# Machine-learning estimates for possibly hypothetical materials (not first-principles results)

ML-HSE06 + spin-orbit coupling gives Zn0.5Cd0.5Te/AlSb on GaSb(001) a predicted band gap of Zn₀.₅Cd₀.₅Te of 1.51 eV.

ML-HSE06 + spin-orbit coupling predicts that InGaAs (In content 75%)/In₀.₃₁₂₅Al₀.₆₈₇₅As₀.₈₇₅Sb₀.₁₂₅, strained to InP (001) has a predicted band gap of In₀.₇₅Ga₀.₂₅As of 0.444 eV.